| Crystal | Symmetry | Theory | Unscreened intraband plasma energy [eV] |
|---|---|---|---|
| tetragonal Zr$_3$ScZn$_2$ | P4/mmm, No. 123 | ML-r2SCAN | 2.66 |
| orthorhombic BaCaPt$_2$Ni$_4$ | Amm2, No. 38 | ML-r2SCAN | 2.97 |
| orthorhombic Mg$_2$Cu$_3$Ga | Fmmm, No. 69 | ML-r2SCAN | 6.49 |
| Fe4Se9S3 | C2/m | ML-r²SCAN+rVV10 | 1.68 |
| orthorhombic Cu$_4$AuZn$_3$ | Pmma, No. 51 | ML-r2SCAN | 7.70 |
| tetragonal SrPdCuSi$_2$ | I$\bar{4}$m2, No. 119 | ML-r2SCAN | 5.56 |
| tetragonal Ba$_7$ScZn$_{21}$PtAu$_{16}$ | P$\bar{4}$2m, No. 111 | ML-r2SCAN | 3.69 |
| rhombohedral SrCa$_2$Zn$_2$In$_2$ | R$\bar{3}$m, No. 166 | ML-r2SCAN | 2.61 |